Estimated by a model fitted to DFT

Task: estimate the ML-HSE06 result for sodium at a hafnium site beside substitutional barium on the hafnium sublattice in monoclinic HfO2 (P21/c) (remark: shallow levels aren't counted).
Answer: (-3/-5) level measured from the valence band maximum 2.68 eV

Q: What does surrogate HSE06 give for W replacing an Al atom beside substitutional Be on the Al sublattice in α-Al2O3 (remark: shallow levels aren't counted)?
A: The -2/-3 level relative to the VBM is 7.76 eV.

Q: What does estimated HSE06 give for the 1NN complex of Mo occupying one Si site with the Mg-on-Si substitution in 4H-SiC (remark: shallow levels aren't counted)?
A: The transition level above valence band (0/-1) is 1.49 eV.

Task: estimate the surrogate HSE06 result for As on O's site next to Ta on Ti's site in rutile (TiO2) (remark: shallow levels aren't counted).
Answer: 0/-1 level, VBM-referenced 3.19 eV

Task: estimate the ML-estimated HSE06 result for Ge on Al's site next to interstitial C in wurtzite AlN (remark: shallow levels aren't counted).
Answer: ε(+2/+1) above the valence band maximum 1.67 eV

Task: estimate the ML-estimated HSE06 result for manganese on the silicon site paired with interstitial oxygen in beta-Si3N4 (remark: shallow levels aren't counted).
Answer: transition level above valence band (-1/-2) 3.03 eV

Q: What does ML-estimated HSE06 give for the Cr interstitial adjacent to one Cu atom in an interstitial position in quartz-type GeO2 (remark: shallow levels aren't counted)?
A: The transition level above valence band (+4/+3) is 0.37 eV.

Q: What does ML-estimated HSE06 give for Sb on Si's site next to interstitial vanadium (V, which isn't a vacancy) in diamond cubic Si (Fd-3m) (remark: shallow levels aren't counted)?
A: The (0/+) defect level above the top of the valence band is 0.95 eV.